Formula	Symmetry	Method	Bulk modulus B [GPa]
IrZr3W2CN3	Pmm2, orthorhombic	ML-GGA-PBEsol	296
Y4Ga	I4/mmm, tetragonal	ML-r2SCAN meta-GGA	47.2
Ti3Mn6Si5Pd3	P6_3/mmc, hexagonal	ML-r2SCAN meta-GGA	133
SrAlCu12Si2Au7	P2_1/m, monoclinic	ML-r2SCAN meta-GGA	127
LaZn3Ir2	C2/m, monoclinic	ML-r2SCAN+rVV10	125
SrInGeH	P3m1, trigonal	ML-r2SCAN meta-GGA	45.7
Ca3TiN4	Cmmm, orthorhombic	ML-GGA-PBEsol	117
Eu3Dy2Si3	P4/mbm, tetragonal	ML-GGA-PBEsol	54
Cu8GeSi3O16	P-4m2, tetragonal	ML-r2SCAN+U	128
Hf4Ge3O	Pm-3m, cubic	ML-r2SCAN meta-GGA	146
BaPdSnSb	Cmcm, orthorhombic	ML-r2SCAN+rVV10	63
La2Ge3Sb3Mo2S6O3	P2_1, monoclinic	ML-r2SCAN+rVV10	61